Estimated by a model fitted to DFT

{"compound": "wurtzite AlN", "system": "substitutional Zn on the Al site and an interstitial K atom side by side", "method": "ML-estimated HSE06", "remark": "shallow levels aren't counted", "+1/0 charge-state transition energy above the VBM [eV]": 0.39}
{"compound": "polar orthorhombic HfO2", "system": "complex of beryllium at a hafnium site and a missing oxygen atom", "method": "surrogate HSE06", "neutral complex dissociation energy [eV]": 7.03}
{"compound": "4H-SiC", "system": "carbon vacancy beside silicon substituting for carbon", "method": "ML-estimated HSE06", "binding energy (attraction positive) for Si_C(0) + v_C(-2) → Si_C–v_C(-2) [eV]": 1.37}
{"compound": "β-Ga2O3", "space_group": "C2/m", "system": "Si substituting for Ga as a nearest neighbour of As at a site normally held by O", "method": "estimated HSE06", "binding energy in the neutral charge state [eV]": 1.99}
{"compound": "bulk hexagonal BN", "system": "nearest-neighbor pair of Zr on the B site and Se substituting for N", "method": "ML-HSE06", "complex binding energy with E_F at the valence band's top [eV]": -0.88}
{"compound": "θ-Al2O3", "system": "Hf at a site normally held by Al adjacent to an extra Co atom between lattice sites", "method": "ML-estimated HSE06", "energy released by the reaction Hf_Al(+1) + Co_i(+2) → Hf_Al–Co_i(+3) [eV]": -1.16}
{"compound": "Si", "space_group": "Fd-3m", "system": "vacancy-mediated zinc diffusion, diamond-cubic, on Si's site, paired with a vacancy of Si, charge +2", "method": "estimated r2SCAN", "diffusion barrier [eV]": 1.17}
{"compound": "hafnon (HfSiO4)", "system": "1NN complex of Cu at a site normally held by Si with Sb at a site normally held by Si", "method": "surrogate HSE06", "remark": "shallow levels aren't counted", "transition level above valence band (+1/0) [eV]": 1.23}
{"compound": "rutile SnO2", "space_group": "P42/mnm", "system": "C on O's site next to C on Sn's site", "method": "estimated HSE06", "binding energy associated with C_O(+4) + C_Sn(0) → C_O–C_Sn(+4) [eV]": 3.88}
{"compound": "Hf0.5Zr0.5O2 in hafnia's polar orthorhombic form, with Hf and Zr in alternate (001) planes", "system": "1NN complex of a vacant Zr site with the P-on-Hf substitution", "method": "ML-HSE06", "remark": "shallow levels aren't counted", "ε(-5/-7) above the valence band maximum [eV]": 5.55}
{"compound": "diamond-cubic Ge", "space_group": "Fd-3m", "system": "substitutional Br on the Ge sublattice paired with Si replacing a Ge atom", "method": "ML-predicted HSE06", "binding energy for Br_Ge(+2) + Si_Ge(0) → Br_Ge–Si_Ge(+2) [eV]": 0.06}
{"compound": "hexagonal GeO2", "system": "Sr_Ge-Na_i pair", "method": "ML-predicted HSE06", "pair binding energy at total charge +1 [eV]": 1.04}
{"compound": "monoclinic ZrO2", "space_group": "P21/c", "system": "complex of a Fe atom occupying a Zr site and Ta on the Zr site", "method": "ML-predicted HSE06", "binding energy (Fermi level at the host's own trapped hole's level) [eV]": -0.11}
{"compound": "α-quartz SiO2", "system": "one Zn atom in place of a host Si atom with S at a site normally held by O as its nearest neighbour", "method": "estimated HSE06", "binding energy (positive if they attract) (S_O(+2) + Zn_Si(+1) → S_O–Zn_Si(+3)) [eV]": 6.44}
{"compound": "wurtzite GaN", "space_group": "P63mc", "system": "carbon on the gallium site next to a Re_Ga substitution", "method": "surrogate HSE06", "remark": "shallow levels aren't counted", "position of the +4/+3 level above the VBM [eV]": 0.37}
{"compound": "rhombohedral LaAlO3", "system": "first-neighbour pair formed by Ca occupying one La site and Zr on the Al sublattice", "method": "ML-estimated HSE06", "binding energy (positive if they attract) (Ca_La(0) + Zr_Al(+1) → Ca_La–Zr_Al(+1)) [eV]": 0.14}